The numbers that follow are not calculations or measurements: all are machine-learned estimates of what the specified method would give. Some random noise has been added.

In surrogate HSE06, the full dissociation energy (cost of separating the cluster into a vacancy and individual dopants, all neutral) associated with the vacancy-dopant cluster SiB3V in germanium is -0.1 eV.
[surrogate r2SCAN] The interfacial work of separation (both surfaces relaxed, impurity retained by the one that binds it more strongly) for delafossite-type PdCoO2(01-12) coated with Fe(110), with O at an areal density of 12.8 nm^-2 at the boundary (remark: not checked against measurements) is about 0.55 J/m2.
Note on Cu2O (Pn-3m) containing the Si-on-O substitution and one Sn atom in place of a host Cu atom as nearest neighbours: pair dissociation energy (energy needed to split the neutral pair into isolated neutral defects) with surrogate HSE06 is 0.8 eV.
For the work of separation after relaxation of Fe(110) on O-ended PdCoO2(0001) (delafossite structure) with 5.8e14 Si atoms per square centimetre trapped beneath the film (remark: not checked against measurements), surrogate r2SCAN yields 3.04 J/m².
Evaluating the relaxed work of separation (cost per unit area of detaching the film, with the impurity on the more favourable face) for the Sn(100)/ReB2(11-20) (rhenium diboride structure) stack with 12.5 atoms of S per square nanometre between the layers (remark: not checked against measurements) with surrogate r2SCAN gives about 0.02 J/m2.
Q: What is the surrogate HSE06 pairing energy (isolated neutral defects minus neutral pair, positive if bound) for the nearest-neighbour pair of an interstitial Pt atom and interstitial Cr in bulk 2H-WSe2? A: 0.92 eV.
Evaluating the interfacial work of separation (both surfaces relaxed, impurity retained by the one that binds it more strongly) for the Ga(010)-on-rock salt-type NaF(001) interface carrying F at a dose of 2.9e14 cm^-2 (remark: not checked against measurements) with surrogate r2SCAN gives 0.4 J/m².
Using surrogate HSE06, we find that the complex binding energy (sum of the two neutral formation energies minus that of the neutral pair) for the Zr_Mo substitutional defect as a nearest neighbour of Te occupying one S site in MoS2 (P63/mmc) is about 0.2 eV.
Surrogate HSE06 predicts the interstitial binding energy (relative to the existing neutral cluster and a distant neutral interstitial, positive if bound) for the defect in germanium made by adding a single Ti interstitial to the dopant-decorated vacancy As4V to be 2.60 eV.
